{"compound": "Si₁₋ₓGeₓ (x = 0.1875)/Ge interface (substrate: Si₀.₇₅Ge₀.₂₅(001))", "method": "ML-HSE06 + SOC", "remark": "this method failed a lab check", "E_c(second layer) - E_c(first layer) [eV]": 0.40}
{"compound": "film of a-Si₀.₉Al₀.₁O₁.₉₅ on 1L WSe₂", "method": "ML-r2SCAN with hybrid band edges", "remark": "a learned potential made the glass; this method failed a lab check", "conduction band discontinuity (insulator relative to the semiconductor) [eV]": 2.22}
{"compound": "ScZnO", "space_group": "P2₁/c, #14", "method": "ML-r2SCAN", "bulk elastic modulus [GPa]": 98}
{"compound": "amorphous S-Ge-Si (17 at.% Ge and 7 at.% Si, balance S)", "method": "an ML model of a learned potential", "mass per unit volume [g cm⁻³]": 2.08}
{"compound": "K₂N₃Cl(001) surface", "space_group": "C2/m, #12", "method": "ML-r2SCAN", "surface energy per unit area [J m-2]": 0.18}
{"compound": "LaZnC", "space_group": "C2/m", "method": "ML-r2SCAN", "plasma energy [eV]": 3.54}
{"compound": "β-Al₀.₇₅In₀.₅Ga₀.₇₅O₃/β-AlInₓGa₁₋ₓO₃ (x = 0.25) interface (substrate: β-Ga₂O₃(010))", "method": "an ML model of a dielectric-dependent hybrid + SOC", "remark": "this method failed a lab check", "E_c(second layer) - E_c(first layer) [eV]": 0.67}
{"compound": "HgLiKTe₂", "space_group": "I4̄m2, #119", "method": "ML-r2SCAN+rVV10", "remark": "without LO-TO splitting", "highest phonon wavenumber at q = 0 (without LO–TO splitting) [cm-1]": 312}
{"compound": "CuNa₃C₂", "space_group": "R3̄m, #166", "method": "ML-vdW-DF-cx", "predicted energy gap [eV]": 0.00}
{"compound": "Ba₄Sb₆O₁₉", "space_group": "I23, #197", "system": "W replacing Sb", "method": "ML-r2SCAN with HSE06 band edges", "remark": "further charges may be stable", "(+/0) charge transition level above the VBM [eV]": 2.06}
{"compound": "AuRhPdCuAlS₆", "space_group": "P1, #1", "method": "ML-r2SCAN", "predicted energy gap [eV]": 0.07}
{"compound": "Mo (110)/Si₂N₂O (110) interface", "method": "ML-r2SCAN+rVV10", "remark": "this method failed a lab check", "separation work [J m-2]": 2.43}
{"compound": "MgAuIrLa₂(001) surface", "space_group": "P2₁/m, #11", "method": "ML-r2SCAN", "surface energy per unit area [J m-2]": 0.79}
{"compound": "VInO₄", "space_group": "I4₁/amd, #141", "system": "Inᵢ migration, ion charge: 3, path: the easiest", "method": "ML-HSE06 on a learned potential's paths", "diffusion energy barrier [eV]": 0.87}
{"compound": "Ti₃Lu/a-SiO₂ interface", "method": "ML-r2SCAN", "remark": "a learned potential made the glass", "work of separation W_sep without relaxation [J m-2]": 3.34}
{"compound": "Zn₃CaBa₈Si₈O₂₈", "space_group": "P2₁, #4", "system": "Nb replacing Si", "method": "ML-HSE06", "remark": "further charges may be stable", "(+/0) charge transition level above the VBM [eV]": 4.23}
{"compound": "In0.625Al0.375As0.375P0.625/AlAs0.75P0.25 on GaAs(001)", "method": "ML-HSE06 + SOC", "remark": "this method failed a lab check", "E_c(second layer) - E_c(first layer) [eV]": -0.19}
{"compound": "WCo₂Ba₃O₉", "space_group": "P6₃/mmc, #194", "method": "ML-r2SCAN", "m_h* [m_0]": 7.2}
{"compound": "Co₆N₅(21̄1̄4) surface", "space_group": "P3₁12, #151", "method": "ML-RPBE", "RPBE ΔE_ads(*H) [eV]": -0.45}
{"compound": "Mo₂Ca₃N₆", "space_group": "Imm2, #44", "method": "ML-r2SCAN", "ε_∞": 6.42}
{"compound": "LaGaO₃/LaₓBi₁₋ₓScO₃ (x = 0.5) interface (substrate: BiAl₀.₇₅Sc₀.₂₅O₃(001))", "method": "an ML model of a dielectric-dependent hybrid + SOC", "remark": "this method failed a lab check", "E_c(second layer) - E_c(first layer) [eV]": -0.94}
{"compound": "Tb₂Te₃", "space_group": "Fddd, #70", "method": "ML-r2SCAN", "elastic shear modulus [GPa]": 22.2}
{"compound": "tetragonal K₂HgO₂ (001)/rhombohedral NaN₃ (011̄2) junction", "method": "ML-r2SCAN+rVV10 with HSE06 band edges", "E_v(film) - E_v(substrate) [eV]": 1.06}
{"compound": "GaAs₁₋ₓPₓ (x = 0.3125)/In₀.₃₁₂₅Al₀.₁₈₇₅Ga₀.₅P interface (substrate: Ge₀.₉₃₇₅Sn₀.₀₆₂₅(110))", "method": "ML-HSE06 + SOC", "remark": "this method failed a lab check", "E_c(second layer) - E_c(first layer) [eV]": 0.27}
{"compound": "BiGaO₅C(210) surface", "space_group": "P2₁/c, #14", "method": "ML-r2SCAN+rVV10", "surface energy per unit area [J m-2]": 0.79}
{"compound": "stack of two VFeTe₄ monolayers", "method": "ML-r2SCAN+rVV10", "remark": "this method failed a lab check", "work of adhesion (W_ad) [J m-2]": 0.370}
{"compound": "Zn₄Pt₂K(210) surface", "space_group": "P4/mmm, #123", "method": "ML-r2SCAN", "E_vac − E_F [eV]": 3.28}
{"compound": "Sr3Fe2O6", "space_group": "I4/mmm", "system": "(001) surface", "method": "an ML model of the study of adsorption in HSE06+D4 (starting from r2SCAN's structures)", "hydrogen adsorption energy E_ads at the HSE06-D4 level [eV]": -0.08}
{"compound": "CuAlCrS4", "space_group": "Imma", "method": "ML-r2SCAN", "bulk elastic modulus [GPa]": 98}
{"compound": "KLiThO3", "space_group": "Cmcm", "method": "ML-r2SCAN", "m_h* [m_0]": 3.3}
{"compound": "PtGe₂/AlSb (001) interface", "method": "ML-r2SCAN", "interfacial energy γ [J m-2]": 0.28}
{"compound": "ScYO₃", "space_group": "P6₃/mmc, #194", "method": "ML-r2SCAN", "ε(0)": 21.2}